Surrogate-model predictions for materials that may not exist:

[ML-r2SCAN+rVV10] KSrScCl6 (P-31c, no. 163): effective mass of holes = 9 m_0
[ML-DFT (r2SCAN)] AgSn on amorphous Al2O3 (remark: a learned potential made the glass): ideal work of separation with unrelaxed surfaces = 0.4 J m-2
[ML-r2SCAN+rVV10] amorphous Ca67Hf13As10La10 oxide (remark: a learned potential made the glass): E = 80 GPa
[ML-DFT (r2SCAN)] Lu3Nb2Ge3Pd4 (Cmcm, no. 63): ΔH_f = -0.8 eV/atom